Surrogate-model predictions

[ML-r2SCAN] monoclinic ZrO2, interstitial vanadium diffusion, 5+ charge state: migration barrier = 2.01 eV
[estimated HSE06] wurtzite GaN, vacant N site paired with an extra, interstitial Cu atom: pair binding energy (v_N(+1) + Cu_i(+2) → v_N–Cu_i(+3)) = 0.02 eV
[ML-estimated DFT (r2SCAN)] zinc-blende gallium arsenide, migration of the vanadium interstitial, q = +3: migration barrier = 1.28 eV
[ML-HSE06] cubic In2O3, nearest-neighbor pair of a F atom at an interstitial site and B at an In site: binding energy for B_In(0) + F_i(-1) → B_In–F_i(-1) = 0.33 eV
[ML-HSE06] InGaZnO4 in P2/m, extra, interstitial Be atom next to a F_i interstitial, an ordered alloy (remark: shallow levels aren't counted): CBM-referenced depth of ε(+2/+1) = 2.88 eV
[ML-HSE06] HfZrO4 in Pc, complex of Ti on the Hf sublattice and Ag substituting for Zr at nearest-neighbour separation, an ordered alloy (remark: shallow levels aren't counted): +1/0 level relative to the VBM = 0.6 eV
[ML-estimated HSE06] zinc-blende ZnSe in F-43m, vacancy of Se next to interstitial C (remark: shallow levels aren't counted): transition level above valence band (+1/0) = 1.39 eV
[estimated HSE06] Si2N2O in Cmc21, nearest-neighbor pair of oxygen in place of one nitrogen atom and a fluorine atom occupying a nitrogen site (remark: shallow levels aren't counted): -1/-3 level relative to the VBM = 6.14 eV
[ML-estimated HSE06] rhombohedral LaAlO3 in R-3c, B_La-Fe_La complex: binding energy associated with B_La(0) + Fe_La(+1) → B_La–Fe_La(+1) = 0.67 eV
[ML-predicted HSE06] C in Fd-3m, B on C's site next to a vacancy of C: complex binding energy, B_C(-1) + v_C(+1) → B_C–v_C(0) = 3.13 eV
[ML-predicted HSE06] α-quartz SiO2, Be at an interstitial site directly beside substitutional Cd on the Si site (remark: shallow levels aren't counted): E(-1/-2) − E_VBM = 6.46 eV
[estimated HSE06] θ-Al2O3, Se-on-O substitution adjacent to Cl occupying one O site (remark: shallow levels aren't counted): +1/-1 ionization level above the VBM = 6.1 eV
[estimated HSE06] zircon, ZrSiO4, P_Si substitutional defect adjacent to the Se_O substitutional defect (remark: shallow levels aren't counted): energy of the -1/-3 transition below the conduction band bottom = 0.25 eV
[estimated HSE06] cubic Sc2O3 in Ia-3, Nb on Sc's site next to Zr on Sc's site (remark: shallow levels aren't counted): transition level for +1/0 relative to the VBM = 5.04 eV
[estimated HSE06] germanium, sulfur replacing a germanium atom beside platinum substituting for germanium (remark: shallow levels aren't counted): +1/0 ionization level above the VBM = 0.18 eV
[ML-estimated HSE06] bulk 2H-MoS2, Mo at an interstitial site in the first coordination shell of La on the Mo sublattice: binding energy of the complex formed via La_Mo(-1) + Mo_i(+1) → La_Mo–Mo_i(0) = 0.7 eV
[ML-estimated HSE06] cubic Y₂O₃, complex of a C dopant on an O site and an interstitial vanadium atom (remark: shallow levels aren't counted): transition level above valence band (+3/+2) = 2.36 eV
[ML-HSE06] hexagonal GeO2, In occupying one Ge site and the Hf_Ge substitutional defect on neighbouring sites: binding energy (positive if they attract) (Hf_Ge(0) + In_Ge(+1) → Hf_Ge–In_Ge(+1)) = 0.42 eV
[estimated r2SCAN] SnO in P4/nmm, Ti atom at an interstitial site in the +1 charge state, tetragonal: hopping barrier for long-range diffusion = 1.05 eV
[ML-HSE06] zinc-blende InP, Al-on-In substitution as a nearest neighbour of Ti on the In sublattice: defect-pair binding energy for Al_In(0) + Ti_In(+1) → Al_In–Ti_In(+1) = -0.05 eV
[ML-HSE06] 4H-SiC, As on the C sublattice directly beside the F-on-C substitution (remark: shallow levels aren't counted): transition level below conduction band (+1/0) = 0.66 eV
[surrogate HSE06] zinc-blende GaP, nearest-neighbor pair of Hf at a Ga site and an As_P substitution: binding energy (Fermi level at mid-gap) = -0.01 eV
[ML-predicted HSE06] hafnon, HfSiO4, As_O-V_Hf pair (remark: shallow levels aren't counted): thermodynamic charge transition level (-4/-5) from the valence band = 5.04 eV
[ML-predicted HSE06] monoclinic HfO2, complex of substitutional beryllium on the hafnium sublattice and carbon at an oxygen site: binding energy of the neutral pair = 6.41 eV